Neural-network predictions for materials that may not exist.

Calculations on monolayer GaTe/Ir (111) with ML-r2SCAN+rVV10 with HSE06 band edges (remark: this method failed a lab check) yield an electron Schottky barrier of 0.82 eV. With ML-r2SCAN+rVV10 with HSE06 band edges, we obtain for monolayer InSe/Td-MoTe₂ (remark: this method failed a lab check) an electron Schottky barrier of 0.73 eV. With ML-r2SCAN+rVV10 with HSE06 band edges, we obtain for monolayer WSSe (S side down) on Sb(0001) (remark: this method failed a lab check) an electron Schottky barrier of 0.26 eV. Calculations on monolayer PdS2 on WSi2(110) with ML-r2SCAN+rVV10 with HSE06 band edges (remark: this method failed a lab check) yield an electron Schottky barrier of 0.72 eV.